Rough figures, taken from calculations and perturbed at random

| formula | symmetry | system | functional | remark | result |
|---|---|---|---|---|---|
| bixbyite scandia | - | V(O)-mediated Cl(O) diffusion, q=+3 | approximate r2SCAN meta-GGA | - | three-dimensional migration energy 2.24 eV |
| SiC | P63mc | Mo migration by the interstitial mechanism, 4H, charge 0 | approximate r2SCAN meta-GGA | The lowest form's or the saddle's largest moves, in the smaller cell and then in HSE06, add up to over 0.8 Å, so HSE06's value is less sure; If the spin changes on the way, to 2 unpaired electrons, the barrier in r2SCAN could be as low as 3.34 eV | migration energy for two-dimensional diffusion in the (0 0 1) plane 3.33 eV |
| zircon-type ZrSiO4 | - | migration of the zinc interstitial, q=+2 | approximate r2SCAN meta-GGA | - | barrier to migration in the [0 0 1] direction 0.57 eV |
| HfO2 | P21/c | Sn migration by the interstitial mechanism, monoclinic, charge 0 | approximate r2SCAN meta-GGA | - | barrier to migration in the [1 0 1] direction 2.12 eV |
| ordered zinc blende In0.5Ga0.5As | - | migration of the silver interstitial, q=+1 | approximate r2SCAN meta-GGA | - | three-dimensional migration energy 0.32 eV |
| zinc blende ZnTe | - | migration of the hafnium interstitial, q=+2 | approximate r2SCAN meta-GGA | - | three-dimensional migration energy 0.74 eV |
| zinc blende boron nitride | - | migration of the chromium interstitial, q=0 | approximate HSE06 hybrid DFT | At the highest saddle the closed shell isn't the lowest electronic state | three-dimensional migration energy 3.82 eV |
| GaP | F-43m | Co migration by the interstitial mechanism, zinc-blende, charge +1, unpaired electrons: 2 | approximate HSE06 hybrid DFT | - | three-dimensional migration energy 0.22 eV |